# Approximate values from a learned model for possibly hypothetical materials (not calculations)

ML-r2SCAN predicts that the a-SiO2/a-HfO2 interface with Y–Ga oxide interlayer (cation ratio 75:25) (remark: a learned potential made the glass; this method failed a lab check; the HfO2 is largely crystalline) has a V_t shift of -0.295 V.
ML-r2SCAN gives Al and Ga on each other's sites in Ga3AlO4 (Cc) (charge: 0) an energy cost of swapping two nearby atoms of 0.67 eV.
ML-HSE06 predicts that the (001) facet of BaVP2O8 (C2/m, No. 12) (from the bulk band edges) has an IP of 4.80 eV.
an ML model of a dielectric-dependent hybrid + spin-orbit coupling predicts that the β-Al0.25In0.5Ga1.25O3/β-(AlxGa1−x)2O3 (x = 0.625) heterojunction, coherently strained to (010)-oriented β-Al0.25In0.25Ga1.5O3 (remark: this method failed a lab check) has a valence band offset of β-Al0.25In0.5Ga1.25O3 with respect to β-Al1.25Ga0.75O3 of 0.19 eV.
ML-r2SCAN predicts that BeRu (Pm-3m, No. 221) has a shear modulus G of 93 GPa.
ML-r²SCAN+rVV10 gives C17H14AgClNb2O5 (P2_1/m, No. 11) a conduction-band effective mass of 6.1 mₑ.
ML-r²SCAN+rVV10 predicts that an orthorhombic germanium monosulfide (001)/L12 NbRh3 (111) stack (remark: this method failed a lab check) has a separation work of 2.33 J/m2.
ML-r2SCAN gives a neutral Ge vacancy in Zr6PdGe2 (P-62m) (Ge-rich) a defect formation energy of 3.86 eV.
ML-r²SCAN+rVV10 gives SnK5As2P (P2_1/c, No. 14) (temperature: 300) a Tr(κ_L)/3 of the isotopically pure material at room temperature (BTE, r2SCAN functional) of 0.50 W/mK.
ML-r2SCAN predicts that Y3Ge7 (Cmmm) has an estimated bandgap of 0.00 eV.
ML-r²SCAN+rVV10 predicts that the (0001) facet of LaSbS3 (R3m, No. 160) has a γ_surf of 0.17 J/m2.
ML-r²SCAN+rVV10 predicts that PbMo2O7 (Cmmm) has a ΔH_f of -1.86 eV atom⁻¹.
ML-r²SCAN+rVV10 with HSE06 band edges predicts that the cubic sodium sulfide (111)/monoclinic gallium oxide (100) interface has a valence band offset of Na2S with respect to Ga2O3 of 2.16 eV.
ML-r2SCAN gives amorphous Ni77Hf23 oxynitride with 22% N (remark: a learned potential made the glass) a static dielectric constant of 16.4.
ML-r²SCAN+rVV10 gives a hexagonal potassium antimonide (0001)/cubic gallium arsenide (100) stack (remark: this method failed a lab check) a separation work of 0.72 J/m2.
ML-DD-RSH-CAM gives the N_O defect in NaNdC2O6 (Pmc2_1, No. 26) (remark: further charges may be stable; 4f levels left out) a (0/-1) charge transition level above the VBM of 4.67 eV.